Estimates, from a fitted model

# ML-estimated band gap [electron volts]; ML-estimated formation enthalpy [eV/atom]; ML-estimated dielectric constant; ML-estimated shear modulus [gigapascals]; ML-estimated melting point [K]
CdB5O7F3 6.00 -2.6 5.6 32.3 948
KBe₀.₁Mg₀.₉Bi 0.03 -0.52 13.2 15.1 982
Ba₀.₂₈Sr₁.₇₂CdWO₆ 3.52 -2.6 22.6 53 2007
Zn₂GaAgO₄ 2.26 -1.6 8.9 29.4 1554
C₀.₉₆Si₀.₀₄ 4.54 0.01 6.1 385 2159
V₂LaDyO₈ 3.44 -3.2 12.1 43.2 1927
CsAlGe₀.₄Ti₀.₆O₄ 4.78 -2.9 9.0 32.6 1519
In₀.₄Al₁.₆Se₃ 2.83 -1.0 9.6 19.2 1334
Ni₂NbCrO₆ 2.23 -2.1 15.4 87 2017
Sr2GdNbO6 3.98 -3.4 31.6 67 2462
Cs₄Cu₂.₂₅Ag₀.₇₅Bi₉S₁₇ 0.69 -0.57 40.8 18.0 1027
BaSiS3 4.06 -1.7 10.3 15.4 1361
SrZnGeS₄ 3.44 -1.2 9.3 22.4 1311
MnAgSbS₄ 1.24 -0.45 17.2 17.3 906
Ge0.9Si0.1O 2.92 -1.5 11.0 28.1 976
AlAgGe₃Se₈ 2.16 -0.48 10.5 16.2 949
SrGeN2 3.36 -0.79 14.9 50.0 1807
rhombohedral CsFeO₂ (R-3m, rhombohedral) 3.01 -1.8 12.6 24.2 1550
Ga0.8In0.2Se 1.87 -0.75 10.4 17.7 1106
KMg₂BBr₂O₃ 6.69 -2.5 4.54 14.4 1163
Ba4Ga2S5Se2 2.81 -1.9 12.1 22.5 1472
RbErTe₂ 2.41 -1.6 11.0 18.5 1579
SiBi 0.74 0.04 16.3 18.4 792
BaCe₀.₉₉Tb₀.₀₁O₃ 4.05 -3.5 28.5 54 2254